Machine-learning estimates, not calculations

Formula & Theory & Remark & Interfacial work of separation [J/m²] \\
\hline
KrF$_2$ (101) [I4/mmm]/ThSe$_2$ (100) [Pnma] stack & ML-predicted r²SCAN+rVV10 & - & 2.2 \\
Ti$_3$AlC$_2$ (0001) [P6$_3$/mmc]/ZrW$_2$ (111) [Fd$\bar{3}$m] stack & ML-predicted r²SCAN+rVV10 & - & 5.5 \\
Zr (10$\bar{1}$0) [P6$_3$/mmc]/AlN (11$\bar{2}$0) [P6$_3$mc] stack & ML-predicted r²SCAN+rVV10 & this method failed a lab check: work of separation & 2.8 \\
AcH$_2$ (110) [Fm$\bar{3}$m]/Zr$_3$Te (101) [I$\bar{4}$] stack & ML-predicted r²SCAN+rVV10 & - & 1.6 \\
Ti$_4$O$_5$ (101) [I4/m]/TiRe (111) [Pm$\bar{3}$m] stack & ML-predicted r²SCAN+rVV10 & - & 4.6 \\
Cr$_5$B$_3$ (101) [I4/mcm]/AlInN$_2$ (100) [Pmc2$_1$] [wurtzite (11-20)] stack & ML-predicted r²SCAN+rVV10 & this method failed a lab check: work of separation & 3.2 \\
P42/mnm MgF2(110) on I-42d CdGeAs2(101) & ML-predicted r²SCAN+rVV10 & - & 0.4 \\
Mg (0001) [P6$_3$/mmc]/Hf$_3$AlN (001) [Cmcm] stack & ML-predicted r²SCAN+rVV10 & - & 2.3 \\
Au (111) [Fm$\bar{3}$m]/RbAgO (101) [I4/mmm] stack & ML-predicted r²SCAN+rVV10 & this method failed a lab check: work of separation & 0.6 \\
K$_2$Se$_3$ (010) [Cmc2$_1$]/CaWO$_4$ (001) [I4$_1$/a] stack & ML-predicted r²SCAN+rVV10 & - & 0.5 \\
LaBi (100) [Fm$\bar{3}$m]/Ti$_2$AlN (10$\bar{1}$0) [P6$_3$/mmc] stack & ML-predicted r²SCAN+rVV10 & - & 1.2 \\
Sn (100) [I4$_1$/amd]/TiSi (110) [Pnma] stack & ML-predicted r²SCAN+rVV10 & - & 1.7 \\
Ti$_3$AlC (100) [Pm$\bar{3}$m]/RuAl (110) [Pm$\bar{3}$m] stack & ML-predicted r²SCAN+rVV10 & - & 4.3 \\
Pm-3m SmRh(111) on Pm-3m BaMoO3(111) & ML-predicted r²SCAN+rVV10 & - & 3.3 \\
Cu$_3$Au (110) [Pm$\bar{3}$m]/Rb$_2$ZnCl$_4$ (010) [Pnma] stack & ML-predicted r²SCAN+rVV10 & this method failed a lab check: work of separation & 0.4 \\
Al (100) [Fm$\bar{3}$m]/TaVO$_5$ (101) [Pnma] stack & ML-predicted r²SCAN+rVV10 & this method failed a lab check: work of separation & 1.1 \\
Ni$_2$In$_3$ (10$\bar{1}$0) [P$\bar{3}$m1]/Hf (0001) [P6$_3$/mmc] stack & ML-predicted r²SCAN+rVV10 & - & 3.7 \\
AgMg(110) on Ti-ended Ti2SnC(0001) (211 MAX structure) & ML-predicted r²SCAN+rVV10 & this method has passed no lab check, and failed one on pairs that react & 3 \\
P63/m Ti3Se4(10-10) on Fm-3m AgBr(111) & ML-predicted r²SCAN+rVV10 & this method failed a lab check: work of separation & 1.1 \\
YB$_2$ (10$\bar{1}$1) [P6/mmm]/Ti$_5$Se$_4$ (100) [I4/m] stack & ML-predicted r²SCAN+rVV10 & - & 1.1 \\
P-3m1 Co2AlSi2(0001) on Pnma SnS(100) & ML-predicted r²SCAN+rVV10 & this method failed a lab check: work of separation & 0.6 \\
Mn$_2$Au (001) [I4/mmm]/TiN (100) [Fm$\bar{3}$m] stack & ML-predicted r²SCAN+rVV10 & - & 2.2 \\
TiAlN$_2$ (001) [P4/mmm] [rock salt (100)]/Li$_2$Se (110) [Fm$\bar{3}$m] stack & ML-predicted r²SCAN+rVV10 & this method failed a lab check: work of separation & 0.9 \\
NiSi$_3$P$_4$ (100) [I$\bar{4}$2m]/MgSiN$_2$ (010) [Pna2$_1$] stack & ML-predicted r²SCAN+rVV10 & - & 1 \\
ZrSiSe (001) [P4/nmm]/Ta$_2$AlC (0001) [P6$_3$/mmc] stack & ML-predicted r²SCAN+rVV10 & - & 2.4 \\
Ta$_2$AlC (0001) [P6$_3$/mmc]/NbN (100) [Fm$\bar{3}$m] stack & ML-predicted r²SCAN+rVV10 & - & 3.4 \\
Mo$_5$Ge$_3$ (110) [I4/mcm]/Ca (111) [Fm$\bar{3}$m] stack & ML-predicted r²SCAN+rVV10 & - & 2.3 \\
P4132 Nb3Al2C(110) on Pm-3m ZrIr3(110) & ML-predicted r²SCAN+rVV10 & - & 5.2 \\
ScB$_{12}$ (111) [Fm$\bar{3}$m]/Ti (0001) [P6$_3$/mmc] stack & ML-predicted r²SCAN+rVV10 & - & 8.7 \\
ZrGe$_2$ (010) [Cmcm]/LaH$_2$ (110) [Fm$\bar{3}$m] stack & ML-predicted r²SCAN+rVV10 & - & 2.1 \\
P4/mmm MnAl(201) on Fm-3m CoSi2(110) & ML-predicted r²SCAN+rVV10 & - & 3.6 \\
VRh$_3$ (110) [Pm$\bar{3}$m]/LaAlO$_3$ (11$\bar{2}$0) [R$\bar{3}$c] stack & ML-predicted r²SCAN+rVV10 & this method failed a lab check: work of separation & 2.2 \\